According to ML-r2SCAN, Sc2SnO5 (P63/mmc) has a CBM effective mass of 0.5 m_e.